| formula | symmetry | case | theory | remark | result |
|---|---|---|---|---|---|
| Ni10Ge3O16 | R-3m | migration of the Ni interstitial, ion charge: 1, path: the easiest | ML-r²SCAN on a learned potential's paths | - | migration barrier 1.3 eV |
| Na3Li8Er3O10 (sodium lithium erbium oxide) | C2/c | (001) surface plane | ML-DFT-r2SCAN | 4f levels left out | ionization potential 3.4 eV |
| Ti3Ag–a-ZrO2 interface | - | - | ML-DFT-r2SCAN | a learned potential made the glass; this method failed a lab check | effective work function 3.8 eV |
| Ba4Bi3CuO12 | I4/mmm | - | ML-r²SCAN+U | - | predicted band gap 0.0 eV |